AuSi2 in Fm-3m was studied in ML-r2SCAN, quasi-harmonic to first order, where its direction-averaged linear expansion coefficient α_L(300 K) computed with the r2SCAN functional equals 12.1 ppm/°C.
Within ML-r2SCAN, quasi-harmonic to first order, Sr2Fe2O5 in Pbcm is found to have a direction-averaged linear expansion coefficient α_L(300 K) computed with the r2SCAN functional of 11.4 ppm/°C.
Within ML-r2SCAN, quasi-harmonic to first order, Zr2Sc6In6Bi3Pt in P1 is found to have a direction-averaged linear expansion coefficient α_L(300 K) computed with the r2SCAN functional of 12.1 ppm/°C.
Within ML-r2SCAN, quasi-harmonic to first order, Cu4SbZn in F-43m is found to have a direction-averaged linear expansion coefficient α_L(300 K) computed with the r2SCAN functional of 22.3 ppm/°C.
Na4Zn in Pnma was studied in ML-r2SCAN, quasi-harmonic to first order, where its direction-averaged linear expansion coefficient α_L(300 K) computed with the r2SCAN functional equals 37.6 ppm/°C.
GaMoO4 in P21/c was studied in ML-r2SCAN, quasi-harmonic to first order, where its direction-averaged linear expansion coefficient α_L(300 K) computed with the r2SCAN functional equals 5.7 ppm/°C.
Within ML-DFT (r2SCAN), Ge3MoN3 in P21/c is found to have an average linear thermal expansion coefficient at 300 K of 5.7 ppm/°C.
AlBe2Hf2Pt5 in P4/mbm was studied in ML-r2SCAN, quasi-harmonic to first order, where its direction-averaged linear expansion coefficient α_L(300 K) computed with the r2SCAN functional equals 8.9 ppm/°C.
CsCa(N3)3·H2O in P-1 was studied in ML-r2SCAN, quasi-harmonic to first order, where its direction-averaged linear expansion coefficient α_L(300 K) computed with the r2SCAN functional equals 29.4 ppm/°C.
Within ML-r2SCAN, quasi-harmonic to first order, O4PdSi in P2/m is found to have a direction-averaged linear expansion coefficient α_L(300 K) computed with the r2SCAN functional of 5.6 ppm/°C.
NaO8Ta3 in P21/c was studied in ML-r2SCAN, quasi-harmonic to first order, where its direction-averaged linear expansion coefficient α_L(300 K) computed with the r2SCAN functional equals 6.6 ppm/°C.
Within ML-DFT (r2SCAN), Mn8Pd6ScSi2 in P4/nmm is found to have an average linear thermal expansion coefficient at 300 K of 13.7 ppm/°C.
Within ML-r2SCAN, quasi-harmonic to first order, Pt6Si5 in P21/m is found to have a direction-averaged linear expansion coefficient α_L(300 K) computed with the r2SCAN functional of 8.4 ppm/°C.
AlBBeO4 in R3 was studied in ML-r2SCAN, quasi-harmonic to first order, where its direction-averaged linear expansion coefficient α_L(300 K) computed with the r2SCAN functional equals 2.5 ppm/°C.
Al18CrMn2Ta3 in Imma was studied in ML-r2SCAN, quasi-harmonic to first order, where its direction-averaged linear expansion coefficient α_L(300 K) computed with the r2SCAN functional equals 10.7 ppm/°C.
cuprous ferrite in R-3m was studied in ML-DFT (r2SCAN), where its average linear thermal expansion coefficient at 300 K equals 6.2 ppm/°C.
Within ML-r2SCAN, quasi-harmonic to first order, N6ScTa3 in P21/m is found to have a direction-averaged linear expansion coefficient α_L(300 K) computed with the r2SCAN functional of 8.7 ppm/°C.
MnNa2O6Tl2 in C2/m was studied in ML-r2SCAN, quasi-harmonic to first order, where its direction-averaged linear expansion coefficient α_L(300 K) computed with the r2SCAN functional equals 15.2 ppm/°C.
Within ML-r2SCAN, quasi-harmonic to first order, B18H16S2 in P42/mnm is found to have a direction-averaged linear expansion coefficient α_L(300 K) computed with the r2SCAN functional of 24.2 ppm/°C.
Be3Li4O5 in P21 was studied in ML-r2SCAN+rVV10, quasi-harmonic to first order, where its direction-averaged linear expansion coefficient α_L(300 K) computed with the r2SCAN functional equals 12.2 ppm/°C.
erbium pyrogermanate in P21/c was studied in ML-r2SCAN, quasi-harmonic to first order, where its direction-averaged linear expansion coefficient α_L(300 K) computed with the r2SCAN functional equals 2.5 ppm/°C.
Within ML-DFT (r2SCAN), GeN2OSi in Cm is found to have an average linear thermal expansion coefficient at 300 K of 2.4 ppm/°C.
Within ML-r2SCAN, quasi-harmonic to first order, Re6ScZn2Zr3 in P3m1 is found to have a direction-averaged linear expansion coefficient α_L(300 K) computed with the r2SCAN functional of 6.1 ppm/°C.
Within ML-DFT (r2SCAN), Ca3InLaO4 in Cm is found to have an average linear thermal expansion coefficient at 300 K of 11.8 ppm/°C.